Approximate values from a learned model for real and hypothetical materials (not first-principles results).

(10-1) Y11Ga20VO48 surface [C2], from the bulk band edges by ML-r²SCAN => ionization potential 5.2 eV
amorphous Mo81La19 oxide by ML-r²SCAN+rVV10 (remark: a learned potential made the glass) => dens. 5.1 g cm⁻³